{"formula": "nickel(001)/tantalum hemicarbide (0001) (anti-CdI2 structure) interface", "xc": "ML-r2SCAN+rVV10", "remark": "this method failed a lab check", "work of separation (WoS) [J m-2]": 5.75}
{"formula": "lead(111)/ruthenium dioxide (100) (rutile structure) interface", "xc": "ML-r2SCAN+rVV10", "remark": "this method failed a lab check", "work of separation (WoS) [J m-2]": 1.23}
{"formula": "cadmium(0001)/silica(110) (rutile structure) interface", "xc": "ML-r2SCAN+rVV10", "remark": "this method failed a lab check", "work of separation (WoS) [J m-2]": 0.52}
{"formula": "silver(001)/beryllium oxide (10−10) (wurtzite structure) interface", "xc": "ML-r2SCAN+rVV10", "remark": "this method failed a lab check", "work of separation (WoS) [J m-2]": 0.56}
{"formula": "copper(111)/dinickel silicide (101) (Co2Si structure) interface", "xc": "ML-r2SCAN+rVV10", "remark": "this method failed a lab check", "work of separation (WoS) [J m-2]": 3.46}
{"formula": "indium(101)/iridium oxide (110) (rutile structure) interface", "xc": "ML-r2SCAN+rVV10", "remark": "this method failed a lab check", "work of separation (WoS) [J m-2]": 2.40}
{"formula": "calcium(001)/zirconium nitride (001) (rock salt structure) interface", "xc": "ML-r2SCAN+rVV10", "remark": "this method failed a lab check", "work of separation (WoS) [J m-2]": 1.18}
{"formula": "lanthanum(001)/ditungsten boride (101) (CuAl2 structure) interface", "xc": "ML-r2SCAN+rVV10", "remark": "this method failed a lab check", "work of separation (WoS) [J m-2]": 3.33}
{"formula": "copper(001)/dimolybdenum nitride (100) (anti-anatase structure) interface", "xc": "ML-r2SCAN+rVV10", "remark": "this method failed a lab check", "work of separation (WoS) [J m-2]": 3.06}
{"formula": "CuAu(101)/beryllium aluminate (101) (olivine structure) interface", "xc": "ML-r2SCAN+rVV10", "remark": "this method failed a lab check", "work of separation (WoS) [J m-2]": 0.99}
{"formula": "rhodium(111)/molybdenum monocarbide (10−11) (tungsten carbide structure) interface", "xc": "ML-r2SCAN+rVV10", "remark": "this method failed a lab check", "work of separation (WoS) [J m-2]": 4.62}
{"formula": "In(101) on WC-ended W2C(110) (ζ-Fe2N structure)", "xc": "ML-r2SCAN+rVV10", "remark": "this method failed a lab check", "work of separation (WoS) [J m-2]": 2.44}
{"formula": "CuPd(110) on PtSi(011) (MnP structure)", "xc": "ML-r2SCAN+rVV10", "remark": "this method failed a lab check", "work of separation (WoS) [J m-2]": 3.18}
{"formula": "Re(0001) on YVO4(110) (zircon structure)", "xc": "ML-r2SCAN+rVV10", "remark": "this method failed a lab check", "work of separation (WoS) [J m-2]": 1.21}
{"formula": "platinum(001)/sodium oxide (111) (antifluorite structure) interface", "xc": "ML-r2SCAN+rVV10", "remark": "this method failed a lab check", "work of separation (WoS) [J m-2]": 0.92}
{"formula": "aluminum(111)/TiSi-terminated pentatitanium trisilicide (0001) (Mn5Si3 structure) interface", "xc": "ML-r2SCAN+rVV10", "remark": "this method failed a lab check", "work of separation (WoS) [J m-2]": 2.54}
{"formula": "tin(100)/osmium dioxide (110) (rutile structure) interface", "xc": "ML-r2SCAN+rVV10", "remark": "this method failed a lab check", "work of separation (WoS) [J m-2]": 1.83}
{"formula": "titanium nitride (001)/TiAl-terminated Ti3AlC(001) (antiperovskite structure) interface", "xc": "ML-r2SCAN+rVV10", "remark": "this method failed a lab check", "work of separation (WoS) [J m-2]": 2.07}
{"formula": "gallium(010)/silicon carbide (10−10) (4H structure) interface", "xc": "ML-r2SCAN+rVV10", "remark": "this method failed a lab check", "work of separation (WoS) [J m-2]": 2.69}
{"formula": "strontium(111)/potassium bromide (110) (rock salt structure) interface", "xc": "ML-r2SCAN+rVV10", "remark": "this method failed a lab check", "work of separation (WoS) [J m-2]": 0.31}
{"formula": "Ni(001) on SiC(11−20) (4H structure)", "xc": "ML-r2SCAN+rVV10", "remark": "this method failed a lab check", "work of separation (WoS) [J m-2]": 3.63}
{"formula": "Os(0001) on Ga2O3(0001) (corundum structure)", "xc": "ML-r2SCAN+rVV10", "remark": "this method failed a lab check", "work of separation (WoS) [J m-2]": 1.38}
{"formula": "Au(001) on AlF3(11−20) (rhombohedral trifluoride structure)", "xc": "ML-r2SCAN+rVV10", "remark": "this method failed a lab check", "work of separation (WoS) [J m-2]": 0.26}
{"formula": "Cu3Au(111)/carbon(111) (diamond structure) interface", "xc": "ML-r2SCAN+rVV10", "remark": "this method failed a lab check", "work of separation (WoS) [J m-2]": 1.20}